Machine-learning estimates:

Task: estimate the ML-r2SCAN result for Ni<sub>2</sub>BaSb<sub>2</sub> (I4/mmm, #139) (remark: without LO-TO splitting).
Answer: highest-frequency Γ mode without LO–TO splitting 198 cm-1

Q: What does ML-r2SCAN give for SiGeRuS<sub>6</sub> (P2<sub>1</sub>, #4)?
A: The predicted E<sub>gap</sub> is 1.11 eV.

Q: What does ML-r2SCAN+rVV10 give for C<sub>4</sub>H<sub>2</sub>O<sub>3</sub> (P2<sub>1</sub>2<sub>1</sub>2<sub>1</sub>, #19)?
A: The E<sub>form</sub> is -0.50 eV per atom.

Task: estimate the ML-r2SCAN+rVV10 result for LaRbTeP<sub>45</sub>S<sub>7</sub> (R3, #146) (remark: without LO-TO splitting).
Answer: highest-frequency Γ mode without LO–TO splitting 529 cm-1